Crystal & Method & Remark & Result \\
\hline
junction between Pb$_{0.5}$Sr$_{0.5}$HfO$_3$ and KNbO$_3$ (substrate: KNbO$_3$(001)) & an ML model of a dielectric-dependent hybrid with spin–orbit coupling & this method failed a lab check & E$_c$(KNbO$_3$) - E$_c$(Sr$_{0.5}$Pb$_{0.5}$HfO$_3$) -1.8 eV \\
junction between NaSb$_{0.75}$Ta$_{0.25}$O$_3$ and Ag$_{0.5}$K$_{0.5}$TaO$_3$ (substrate: SrTiO$_3$(001)) & an ML model of a dielectric-dependent hybrid with spin–orbit coupling & this method failed a lab check & E$_c$(K$_{0.5}$Ag$_{0.5}$TaO$_3$) - E$_c$(NaTa$_{0.25}$Sb$_{0.75}$O$_3$) 0.1 eV \\
junction between SrSnO$_3$ and NaSbO$_3$ (substrate: AgNbO$_3$(001)) & an ML model of a dielectric-dependent hybrid with spin–orbit coupling & this method failed a lab check & E$_c$(NaSbO$_3$) - E$_c$(SrSnO$_3$) -1.6 eV \\
junction between YGaO$_3$ and NaSb$_{0.5}$Ta$_{0.5}$O$_3$ (substrate: SrTiO$_3$(001)) & an ML model of a dielectric-dependent hybrid with spin–orbit coupling & this method failed a lab check & E$_c$(NaTa$_{0.5}$Sb$_{0.5}$O$_3$) - E$_c$(YGaO$_3$) -1.0 eV \\
junction between KNb$_{0.5}$Ta$_{0.5}$O$_3$ and Ca$_{0.5}$Sr$_{0.5}$ZrO$_3$ (substrate: LaScO$_3$(001)) & an ML model of a dielectric-dependent hybrid with spin–orbit coupling & this method failed a lab check & E$_c$(Sr$_{0.5}$Ca$_{0.5}$ZrO$_3$) - E$_c$(KTa$_{0.5}$Nb$_{0.5}$O$_3$) 2.3 eV \\
junction between β-In$_{0.25}$Al$_{0.75}$GaO$_3$ and β-Ga$_{1.5}$Al$_{0.5}$O$_3$ (substrate: β-Ga$_2$O$_3$(010)) & an ML model of a dielectric-dependent hybrid with spin–orbit coupling & this method failed a lab check & E$_c$(β-Al$_{0.5}$Ga$_{1.5}$O$_3$) - E$_c$(β-Al$_{0.75}$In$_{0.25}$GaO$_3$) 0.0 eV \\
KTaO3/LaScO3 on La0.5Bi0.5Ga0.25Sc0.75O3(001) & an ML model of a dielectric-dependent hybrid with spin–orbit coupling & this method failed a lab check & E$_c$(LaScO$_3$) - E$_c$(KTaO$_3$) 2.6 eV \\
junction between β-Ga$_{1.75}$Al$_{0.25}$O$_3$ and β-Al$_{0.75}$In$_{0.5}$Ga$_{0.75}$O$_3$ (substrate: β-Al$_{0.75}$Ga$_{1.25}$O$_3$($\bar{2}$01)) & an ML model of a dielectric-dependent hybrid with spin–orbit coupling & this method failed a lab check & E$_c$(β-Al$_{0.75}$In$_{0.5}$Ga$_{0.75}$O$_3$) - E$_c$(β-Al$_{0.25}$Ga$_{1.75}$O$_3$) -0.1 eV \\
junction between Pb$_{0.5}$Sr$_{0.5}$ZrO$_3$ and Bi$_{0.5}$La$_{0.5}$ScO$_3$ (substrate: KNbO$_3$(001)) & an ML model of a dielectric-dependent hybrid with spin–orbit coupling & this method failed a lab check & E$_c$(La$_{0.5}$Bi$_{0.5}$ScO$_3$) - E$_c$(Sr$_{0.5}$Pb$_{0.5}$ZrO$_3$) -0.3 eV \\
junction between β-AlGa$_{0.5}$In$_{0.5}$O$_3$ and β-Ga$_{1.25}$Al$_{0.75}$O$_3$ (substrate: β-Al$_{0.5}$Ga$_{1.5}$O$_3$(001)) & an ML model of a dielectric-dependent hybrid with spin–orbit coupling & this method failed a lab check & E$_c$(β-Al$_{0.75}$Ga$_{1.25}$O$_3$) - E$_c$(β-AlIn$_{0.5}$Ga$_{0.5}$O$_3$) 0.6 eV \\
junction between AgNbO$_3$ and LaScO$_3$ (substrate: PbHfO$_3$(001)) & an ML model of a dielectric-dependent hybrid with spin–orbit coupling & this method failed a lab check & E$_c$(LaScO$_3$) - E$_c$(AgNbO$_3$) 3.0 eV \\
junction between AgNbO$_3$ and BiGaO$_3$ (substrate: SrTiO$_3$(001)) & an ML model of a dielectric-dependent hybrid with spin–orbit coupling & this method failed a lab check & E$_c$(BiGaO$_3$) - E$_c$(AgNbO$_3$) 1.0 eV \\
La0.5Bi0.5Ga0.75In0.25O3/CaZrO3 on KTa0.25Sb0.75O3(001) & an ML model of a dielectric-dependent hybrid with spin–orbit coupling & this method failed a lab check & E$_c$(CaZrO$_3$) - E$_c$(La$_{0.5}$Bi$_{0.5}$Ga$_{0.75}$In$_{0.25}$O$_3$) 1.1 eV \\
junction between KSb$_{0.25}$Nb$_{0.75}$O$_3$ and CaSnO$_3$ (substrate: BiScO$_3$(001)) & an ML model of a dielectric-dependent hybrid with spin–orbit coupling & this method failed a lab check & E$_c$(CaSnO$_3$) - E$_c$(KNb$_{0.75}$Sb$_{0.25}$O$_3$) 0.9 eV \\
Y0.5Bi0.5Al0.25In0.75O3/LaScO3 on BaSnO3(001) & an ML model of a dielectric-dependent hybrid with spin–orbit coupling & this method failed a lab check & E$_c$(LaScO$_3$) - E$_c$(Y$_{0.5}$Bi$_{0.5}$Al$_{0.25}$In$_{0.75}$O$_3$) 1.3 eV \\
junction between β-AlGaO$_3$ and β-Al$_{0.25}$In$_{0.5}$Ga$_{1.25}$O$_3$ (substrate: β-Ga$_2$O$_3$($\bar{2}$01)) & an ML model of a dielectric-dependent hybrid with spin–orbit coupling & this method failed a lab check & E$_c$(β-Al$_{0.25}$In$_{0.5}$Ga$_{1.25}$O$_3$) - E$_c$(β-AlGaO$_3$) -0.9 eV \\
KTaO3/AgNbO3 on BaZrO3(001) & an ML model of a dielectric-dependent hybrid with spin–orbit coupling & this method failed a lab check & E$_c$(AgNbO$_3$) - E$_c$(KTaO$_3$) -0.7 eV \\
junction between PbHfO$_3$ and BaTiO$_3$ (substrate: KTaO$_3$(001)) & an ML model of a dielectric-dependent hybrid with spin–orbit coupling & this method failed a lab check & E$_c$(BaTiO$_3$) - E$_c$(PbHfO$_3$) -0.4 eV \\
junction between Pb$_{0.5}$Sr$_{0.5}$TiO$_3$ and CaTiO$_3$ (substrate: PrScO$_3$(001)) & an ML model of a dielectric-dependent hybrid with spin–orbit coupling & this method failed a lab check & E$_c$(CaTiO$_3$) - E$_c$(Sr$_{0.5}$Pb$_{0.5}$TiO$_3$) 0.1 eV \\
junction between Bi$_{0.5}$La$_{0.5}$ScO$_3$ and KSb$_{0.75}$Ta$_{0.25}$O$_3$ (substrate: BaTi$_{0.25}$Ge$_{0.75}$O$_3$(001)) & an ML model of a dielectric-dependent hybrid with spin–orbit coupling & this method failed a lab check & E$_c$(KTa$_{0.25}$Sb$_{0.75}$O$_3$) - E$_c$(La$_{0.5}$Bi$_{0.5}$ScO$_3$) -2.2 eV \\
junction between β-In$_{0.5}$Al$_{0.5}$GaO$_3$ and β-In$_{0.25}$Al$_{0.75}$GaO$_3$ (substrate: β-Ga$_2$O$_3$(010)) & an ML model of a dielectric-dependent hybrid with spin–orbit coupling & this method failed a lab check & E$_c$(β-Al$_{0.75}$In$_{0.25}$GaO$_3$) - E$_c$(β-Al$_{0.5}$In$_{0.5}$GaO$_3$) 0.6 eV \\
junction between PbTiO3 and K0.5Na0.5NbO3, coherently strained to (001)-oriented BiAl0.25Sc0.75O3 & an ML model of a dielectric-dependent hybrid with spin–orbit coupling & this method failed a lab check & E$_c$(K$_{0.5}$Na$_{0.5}$NbO$_3$) - E$_c$(PbTiO$_3$) -0.4 eV \\
junction between LaScO$_3$ and AgSbO$_3$ (substrate: KTaO$_3$(001)) & an ML model of a dielectric-dependent hybrid with spin–orbit coupling & this method failed a lab check & E$_c$(AgSbO$_3$) - E$_c$(LaScO$_3$) -4.0 eV \\
Y0.5Bi0.5ScO3/LaAlO3 on KTaO3(001) & an ML model of a dielectric-dependent hybrid with spin–orbit coupling & this method failed a lab check & E$_c$(LaAlO$_3$) - E$_c$(Y$_{0.5}$Bi$_{0.5}$ScO$_3$) 0.2 eV \\
SrZrO3/SrSn0.25Ti0.75O3 on KTaO3(001) & an ML model of a dielectric-dependent hybrid with spin–orbit coupling & this method failed a lab check & E$_c$(SrSn$_{0.25}$Ti$_{0.75}$O$_3$) - E$_c$(SrZrO$_3$) -1.6 eV \\
junction between CaSnO$_3$ and Sr$_{0.5}$Ba$_{0.5}$GeO$_3$ (substrate: KTaO$_3$(001)) & an ML model of a dielectric-dependent hybrid with spin–orbit coupling & this method failed a lab check & E$_c$(Ba$_{0.5}$Sr$_{0.5}$GeO$_3$) - E$_c$(CaSnO$_3$) -2.4 eV \\
junction between Pb$_{0.5}$Ba$_{0.5}$HfO$_3$ and Sr$_{0.5}$Ba$_{0.5}$ZrO$_3$ (substrate: LaInO$_3$(001)) & an ML model of a dielectric-dependent hybrid with spin–orbit coupling & this method failed a lab check & E$_c$(Ba$_{0.5}$Sr$_{0.5}$ZrO$_3$) - E$_c$(Ba$_{0.5}$Pb$_{0.5}$HfO$_3$) 0.4 eV \\
junction between β-AlGa$_{0.5}$In$_{0.5}$O$_3$ and β-AlGaO$_3$ (substrate: β-AlIn$_{0.25}$Ga$_{0.75}$O$_3$($\bar{2}$01)) & an ML model of a dielectric-dependent hybrid with spin–orbit coupling & this method failed a lab check & E$_c$(β-AlGaO$_3$) - E$_c$(β-AlIn$_{0.5}$Ga$_{0.5}$O$_3$) 0.6 eV \\
junction between SrTi$_{0.5}$Sn$_{0.5}$O$_3$ and PbTiO$_3$ (substrate: NdGaO$_3$(001)) & an ML model of a dielectric-dependent hybrid with spin–orbit coupling & this method failed a lab check & E$_c$(PbTiO$_3$) - E$_c$(SrSn$_{0.5}$Ti$_{0.5}$O$_3$) -1.5 eV \\
junction between Ba$_{0.5}$Sr$_{0.5}$Hf$_{0.25}$Ge$_{0.75}$O$_3$ and KTaO$_3$ (substrate: Sr$_{0.5}$Pb$_{0.5}$HfO$_3$(001)) & an ML model of a dielectric-dependent hybrid with spin–orbit coupling & this method failed a lab check & E$_c$(KTaO$_3$) - E$_c$(Ba$_{0.5}$Sr$_{0.5}$Hf$_{0.25}$Ge$_{0.75}$O$_3$) -0.1 eV \\
junction between Na$_{0.5}$K$_{0.5}$TaO$_3$ and La$_{0.5}$Bi$_{0.5}$Al$_{0.25}$In$_{0.75}$O$_3$ (substrate: PbHfO$_3$(001)) & an ML model of a dielectric-dependent hybrid with spin–orbit coupling & this method failed a lab check & E$_c$(La$_{0.5}$Bi$_{0.5}$Al$_{0.25}$In$_{0.75}$O$_3$) - E$_c$(K$_{0.5}$Na$_{0.5}$TaO$_3$) 0.8 eV \\
junction between PbTiO$_3$ and NaSb$_{0.75}$Ta$_{0.25}$O$_3$ (substrate: PbSnO$_3$(001)) & an ML model of a dielectric-dependent hybrid with spin–orbit coupling & this method failed a lab check & E$_c$(NaTa$_{0.25}$Sb$_{0.75}$O$_3$) - E$_c$(PbTiO$_3$) -0.5 eV \\